Estimates from a network trained on simulations for materials that may not exist (not calculations):

When Sr3GaP3 in Pnma is calculated with ML-HSE06 hybrid DFT, the estimated bandgap energy is 1.24 eV. We ran ML-r2SCAN+rVV10 on a film of I-42m Cu2HgGeS4(110) on P63/mmc MgMoN2(0001) (remark: this method failed a lab check) and found that its work of separation per unit area is 1.94 J/m². We ran ML-r2SCAN meta-GGA on amorphous S98Ta2 oxynitride with 25% N (remark: a learned potential made the glass) and found that its estimated bandgap with tail states is 2.86 eV. When SrHf0.75Sn0.25O3/SrHfO3 on Ba0.5Sr0.5Zr0.25Hf0.75O3(001) is calculated with an ML model of a dielectric-dependent hybrid + spin-orbit coupling (remark: this method failed a lab check), the conduction band lineup (second layer measured from the first layer) is -0.08 eV. When the (113) surface of WSc in Cmmm is calculated with ML-r2SCAN meta-GGA, the vacuum work function is 3.46 eV. We ran ML-DFT (PBEsol) on Cs2NaGd2TlS9 in P-1 and found that its elastic shear modulus is 13.1 GPa. When RbYF4 in Cmcm is calculated with ML-r2SCAN meta-GGA, the bulk modulus K is 29.4 GPa. We ran ML-r2SCAN+rVV10 on amorphous (In2O3)0.614(Al2O3)0.14(HfO2)0.246 (remark: a learned potential made the glass) and found that its E-modulus is 116 GPa.